amorphous Cu66Ta22P12 was studied in ML-r2SCAN meta-GGA (remark: a learned potential made the glass), where its energy of formation ΔEf equals -0.03 eV atom⁻¹.

a-Se57Te31Fe12 was studied in ML-r2SCAN+rVV10 (remark: a learned potential made the glass), where its energy of formation ΔEf equals -0.03 eV atom⁻¹.

Within ML-r2SCAN+rVV10, amorphous Si70Ta15Al15 oxide (remark: a learned potential made the glass) is found to have an energy of formation ΔEf of -2.98 eV atom⁻¹.

a-In2O3-Al2O3-SiO2 (molar ratio 57.7:22.5:19.8) was studied in ML-r2SCAN+rVV10 (remark: a learned potential made the glass), where its energy of formation ΔEf equals -2.27 eV atom⁻¹.

Within ML-r2SCAN+rVV10, a-Y2O3-B2O3-HfO2 (molar ratio 79.4:7.5:13.1) (remark: a learned potential made the glass) is found to have an energy of formation ΔEf of -3.74 eV atom⁻¹.

Within ML-r2SCAN meta-GGA, Ti59Na41 amorphous alloy (remark: a learned potential made the glass) is found to have an energy of formation ΔEf of 0.26 eV atom⁻¹.

Within ML-r2SCAN+rVV10, a-Se60Al23Sb17 (remark: a learned potential made the glass) is found to have an energy of formation ΔEf of -0.60 eV atom⁻¹.

Within ML-r2SCAN meta-GGA, amorphous Co39P21Fe18Ta22 (remark: a learned potential made the glass) is found to have an energy of formation ΔEf of -0.23 eV atom⁻¹.

Within ML-r2SCAN+rVV10, a-TeO2-B2O3 (molar ratio 91.9:8.1) (remark: a learned potential made the glass) is found to have an energy of formation ΔEf of -1.24 eV atom⁻¹.

Within ML-r2SCAN+rVV10, a-N33Si67 (2.717 g/cm3) (remark: a learned potential made the glass) is found to have an energy of formation ΔEf of -0.44 eV atom⁻¹.

amorphous Ti26Te36Sn38 was studied in ML-r2SCAN+rVV10 (remark: a learned potential made the glass), where its energy of formation ΔEf equals -0.20 eV atom⁻¹.

Within ML-r2SCAN+rVV10, amorphous Al28Sn26In25Zn21 oxide (remark: a learned potential made the glass) is found to have an energy of formation ΔEf of -2.13 eV atom⁻¹.

Within ML-r2SCAN+rVV10, a-Sb80Ta20 (remark: a learned potential made the glass) is found to have an energy of formation ΔEf of 0.08 eV atom⁻¹.

a-Al72H28 (1.919 g/cm3) was studied in ML-r2SCAN+rVV10 (remark: a learned potential made the glass), where its energy of formation ΔEf equals 0.02 eV atom⁻¹.

Within ML-r2SCAN meta-GGA, Zr73B15Hf12 amorphous alloy (remark: a learned potential made the glass) is found to have an energy of formation ΔEf of -0.03 eV atom⁻¹.

a-Te59S41 was studied in ML-r2SCAN+rVV10 (remark: a learned potential made the glass), where its energy of formation ΔEf equals 0.14 eV atom⁻¹.